Machine-learning estimates for materials that may not exist.

Cl7K2Mg2Rb [Pbam] was studied in ML-r2SCAN+rVV10, where its conduction-band effective mass equals 0.44 m_0.
Within ML-r2SCAN+U, BaO7PSi2 [I4/m] is found to have a conduction-band effective mass of 1.18 m_0.
Pr2SiO4(CN2) [P-1] was studied in ML-HSE06 with spin-orbit coupling where it matters, over all directions, where its conduction-band effective mass equals 1.75 m_0.
Within ML-r2SCAN+rVV10, C5H10Ta2O [Cc] is found to have a conduction-band effective mass of 4.1 m_0.
Within ML-DFT-r2SCAN, AcNd2AlP2O11 [Cc] is found to have a conduction-band effective mass of 1.35 m_0.
Within ML-r2SCAN+rVV10, C11H17As5O2 [P-1] is found to have a conduction-band effective mass of 3.0 m_0.
K2OsRb3S6 [C2/m] was studied in ML-DFT-r2SCAN, where its conduction-band effective mass equals 3.9 m_0.
Within ML-DFT-r2SCAN, GeN4SiZn2 [P21] is found to have a conduction-band effective mass of 0.271 m_0.
CeO4Rb4 [P-1] was studied in ML-DFT-r2SCAN, where its conduction-band effective mass equals 6.6 m_0.
Within ML-DFT-r2SCAN, BiLaOS2 [C2/m] is found to have a conduction-band effective mass of 0.55 m_0.
Cr2IrS3ScSe3 [Pmn21] was studied in ML-DFT-r2SCAN, where its conduction-band effective mass equals 1.71 m_0.
Within ML-r2SCAN+rVV10, InMnTe3Y [Cmcm] is found to have a conduction-band effective mass of 1.54 m_0.
Within ML-r2SCAN+rVV10, AgCl6Np [R-3] is found to have a conduction-band effective mass of 6.6 m_0.
Within ML-r2SCAN+U+rVV10, Cl5GeKMn [C2/c] is found to have a conduction-band effective mass of 1.54 m_0.
Within ML-r2SCAN+rVV10, K2NpRb2Se4 [C2/m] is found to have a conduction-band effective mass of 9.2 m_0.
Within ML-r2SCAN+U, Na2Li3Ti3Co2F23 [P-1] is found to have a conduction-band effective mass of 48 m_0.